Machine-learning estimates, not calculations

At the ML-HSE06 level, the Cl interstitial with one Ga atom in place of a host As atom as its nearest neighbour in zinc-blende GaAs (F-43m) (remark: shallow levels aren't counted) shows a ε(0/-1) referenced to the valence band edge of 0.5 eV.